The neutral point defect Vac_Se in orthorhombic Rb2AgNbSe4 (Fddd) (Se-rich chemical potentials) was studied in ML-r2SCAN+rVV10, where its defect formation energy equals 3.12 eV.
The neutral point defect Vac_Li in monoclinic Li2Mg2AlInS6 (C2) (Li-rich chemical potentials) was studied in ML-r²SCAN, where its defect formation energy equals 4.06 eV.
A neutral P vacancy in P2S2O9 (Pnma) (P-rich) was studied in ML-r²SCAN, where its defect formation energy equals 9.85 eV.
Within ML-r²SCAN, the neutral point defect Vac_Ru in hexagonal Fe2RuGa (P63mc) (Ru-rich chemical potentials) is found to have a defect formation energy of 0.91 eV.
The neutral point defect Vac_Si in tetragonal barium thiosilicate (I4/mmm) (Si-rich chemical potentials) was studied in ML-r2SCAN+rVV10, where its defect formation energy equals 4.02 eV.
The neutral point defect Vac_O in monoclinic lithium potassium tungstate (Cc) (O-rich chemical potentials) was studied in ML-r²SCAN, where its defect formation energy equals 5.18 eV.
Within ML-r²SCAN, the neutral point defect Vac_Sc in rhombohedral Gd2Sc4Mn4Zn2O15 (R3m) (Sc-rich chemical potentials) is found to have a defect formation energy of 7.95 eV.
The neutral point defect Va_N in hexagonal V4ZnCo3Ge2N3 (P63/mmc) (N-rich chemical potentials) was studied in ML-r²SCAN, where its defect formation energy equals 2.10 eV.
The neutral point defect Vac_Cd in rhombohedral Cd2OS (R3m) (Cd-rich chemical potentials) was studied in ML-r2SCAN+rVV10, where its defect formation energy equals 3.59 eV.
Within ML-r²SCAN, the neutral point defect Va_Fe in monoclinic V2FeRuSb2 (Pm) (Fe-rich chemical potentials) is found to have a defect formation energy of 1.79 eV.
Within ML-r²SCAN, the neutral point defect Vac_C in triclinic C2H3AgN3O4Re (P-1) (C-rich chemical potentials) is found to have a defect formation energy of 1.44 eV.
Within ML-r²SCAN, a neutral Sb vacancy in Cs2TlSb (P21/m) (Sb-rich) is found to have a defect formation energy of 2.03 eV.
Within ML-r²SCAN, the neutral point defect Vac_Ti in cubic Ti2CrPd (Fm-3m) (Ti-rich chemical potentials) is found to have a defect formation energy of 2.23 eV.
The neutral point defect Vac_Te in rhombohedral Y2RhTe (R3m) (Te-rich chemical potentials) was studied in ML-r²SCAN, where its defect formation energy equals 3.51 eV.
Within ML-r²SCAN, the neutral point defect Vac_S in orthorhombic Zn5As2S10 (C222) (S-rich chemical potentials) is found to have a defect formation energy of 0.90 eV.
Within ML-r²SCAN, a neutral N vacancy in Mo4N2H (R3m) (N-rich) is found to have a defect formation energy of 1.72 eV.